compound; space group; case; functional; remark; result
non-crystalline S-As-Ga (7 at.% As and 5 at.% Ga, balance S); -; -; ML-HSE06; a learned potential made the glass; estimated gap without tail states 2.81 eV
film of Ir(111) on rutile-type ZnF2(100); -; -; ML-r2SCAN+rVV10; this method failed a lab check; work of separation 0.68 J/m²
LaMgZn5; Pnma; -; ML-r2SCAN; -; plasma frequency 3.09 eV
Al2TiGe (114) surface; No. 139; -; an ML model of the study of adsorption in HSE06+D4 (starting from r2SCAN's structures); -; adsorption energy of CO by HSE06+D4 -1.48 eV
wolframite-type ZnWO4(010)/hexagonal BaAgSb(11-20) junction, coincidence cell 3; -; -; ML-r2SCAN+rVV10 with HSE06 band edges; -; valence offset (film less substrate) -3.99 eV
1L Bi2Se3 supported on Nb(100); -; -; ML-r2SCAN+rVV10; -; unrelaxed work of separation 5.60 J/m²
monolayer ZrNCl on Cu3Au(111); -; -; ML-r2SCAN+rVV10 with HSE06 band edges; this method failed a lab check; electron barrier 0.23 eV
amorphous Al90Y10 oxide; -; -; ML-r2SCAN; a learned potential made the glass; static dielectric constant 9.5
film of VGa on Ge(111); -; -; ML-r2SCAN; -; interface energy 0.90 J/m²
Mg2Y2O5 (01-12) surface; No. 164; -; ML-r2SCAN; -; surface energy 0.97 J/m²
CrCaB4; No. 147; -; ML-r2SCAN+rVV10; -; shear modulus 163 GPa
SrNb2O6; P21/c; interstitial H; ML-HSE06; further charges may be stable; transition level above valence band (+1/0) 4.17 eV
Si0.125Ge0.875/Al0.8125Ga0.1875As on InP(001); -; -; ML-HSE06 + SOC; this method failed a lab check; hole barrier from the first layer into the second 0.95 eV
film of a-Si0.6Nb0.4O2.2 on 4H-SiC; -; -; ML-r2SCAN with hybrid band edges; "a learned potential made the glass; this method failed a lab check"; electron barrier 0.69 eV
non-crystalline Hf29.6Al5.6In4.8O30N30; -; -; ML-r2SCAN; a learned potential made the glass; static dielectric constant 22.5
non-crystalline (Hf0.63Si0.21Zr0.16)O2; -; -; ML-r2SCAN+rVV10; a learned potential made the glass; density 7.32 g/cm³